Surrogate-model predictions

I-42d CaGeN2(100) on Fm-3m YN(100) by surrogate r2SCAN+rVV10 => interface separation energy 1.4 J/m^2
orthorhombic ZrGeTe4(010)/orthorhombic CaZrO3(100) interface by surrogate r2SCAN+rVV10 => interface separation energy 0.42 J/m^2
α-Ti2Se(010)/hcp Os(0001) interface by surrogate r2SCAN+rVV10 => interface separation energy 4.1 J/m^2
antiperovskite Na3OCl(100)/tetragonal Ba2PbO4(001) interface by surrogate r2SCAN+rVV10 => interface separation energy 1.17 J/m^2
Fm-3m Pd(100) on C2/m Ni3Sn4(100) by surrogate r2SCAN+rVV10 => interface separation energy 3.49 J/m^2
cubic TiCoSb(110)/cubic ZnSe(110) interface by surrogate r2SCAN+rVV10 => interface separation energy 1.94 J/m^2
hexagonal Hf5Ge3(10-10)/tetragonal Hf3Ge2(100) interface by surrogate r2SCAN+rVV10 => interface separation energy 3.46 J/m^2
tetragonal ZrSiSe(001)/tetragonal SnO2(100) interface by surrogate r2SCAN+rVV10 (remark: this method failed a lab check: work of separation) => interface separation energy 0.31 J/m^2
tetragonal MoO2(101)/C49 ZrSi2(001) interface by surrogate r2SCAN+rVV10 => interface separation energy 2.35 J/m^2
AlB2-type YSi2(11-20)/hexagonal CdS(10-10) interface by surrogate r2SCAN+rVV10 (remark: this method failed a lab check: work of separation) => interface separation energy 0.93 J/m^2
ferroelectric orthorhombic ZrO2(110)/TiO2(101) (I41/amd) interface by surrogate r2SCAN+rVV10 => interface separation energy 1.85 J/m^2
fluorite-type PtIn2(110)/D03 LaMg3(111) interface by surrogate r2SCAN+rVV10 => interface separation energy 2.34 J/m^2
L10 MnPt(001)/tetragonal BaNb4O6(001) interface by surrogate r2SCAN+rVV10 => interface separation energy 2.5 J/m^2
Imm2 Cu2SnTe3(101) on Fm-3m DyH2(111) by surrogate r2SCAN+rVV10 => interface separation energy 1.27 J/m^2
orthorhombic Al4CO4(110)/α-B6O(0001) interface by surrogate r2SCAN+rVV10 => interface separation energy 2.12 J/m^2
orthorhombic FeAl6(100)/cubic ErSb(100) interface by surrogate r2SCAN+rVV10 => interface separation energy 1.36 J/m^2
cubic V3Si(100)/orthorhombic Ca2Si(100) interface by surrogate r2SCAN+rVV10 (remark: this method failed a lab check: work of separation) => interface separation energy 1.93 J/m^2
rhombohedral As(0001)/cubic ZrOS(110) interface by surrogate r2SCAN+rVV10 (remark: this method failed a lab check: work of separation) => interface separation energy 0.36 J/m^2
hexagonal NbSe2(0001)/antifluorite Na2Te(111) interface by surrogate r2SCAN+rVV10 (remark: this method failed a lab check: work of separation) => interface separation energy 0.37 J/m^2
orthorhombic Bi2GeO5(100)/sulvanite-type Cu3VSe4(100) interface by surrogate r2SCAN+rVV10 => interface separation energy 0.62 J/m^2
rock-salt MgO(100)/tetragonal SrS2(112) interface by surrogate r2SCAN+rVV10 => interface separation energy 0.62 J/m^2
orthorhombic YSi(010)/cubic TiNiSn(110) interface by surrogate r2SCAN+rVV10 (remark: this method failed a lab check: work of separation) => interface separation energy 2.54 J/m^2
film of Ru(0001) on V2C(110) by surrogate r2SCAN+rVV10 (remark: this method has passed no lab check, and failed one on pairs that react) => work of interfacial separation per unit area 5.24 J/m^2
AlB2-type ThNi2(10-11)/rutile RuO2(100) interface by surrogate r2SCAN+rVV10 => interface separation energy 3.75 J/m^2
I4/mmm NbGa3(112) on P4/nmm Ta2Se(001) by surrogate r2SCAN+rVV10 => interface separation energy 0.74 J/m^2
monoclinic Co2Al9(101)/4H SiC(0001)A interface by surrogate r2SCAN+rVV10 (remark: this method failed a lab check: work of separation) => interface separation energy 4.56 J/m^2
rhombohedral NaErS2(0001)/hexagonal Si3N4(0001) interface by surrogate r2SCAN+rVV10 => interface separation energy 1.27 J/m^2
fluorite-type NiSi2(111)/hexagonal BeO(11-20) interface by surrogate r2SCAN+rVV10 (remark: this method failed a lab check: work of separation) => interface separation energy 0.46 J/m^2
delafossite PtCoO2(0001)/rhombohedral NiS(11-20) interface by surrogate r2SCAN+rVV10 => interface separation energy 3.65 J/m^2
half-Heusler VFeSb(100)/perovskite KTaO3(110) interface by surrogate r2SCAN+rVV10 => interface separation energy 1.4 J/m^2
K(110) on NbC(001) (rock salt structure) by surrogate r2SCAN+rVV10 (remark: this method has passed no lab check, and failed one on pairs that react) => work of interfacial separation per unit area 0.74 J/m^2
hexagonal Nb4AlC3(0001)/D8m V5Si3(101) interface by surrogate r2SCAN+rVV10 => interface separation energy 4.5 J/m^2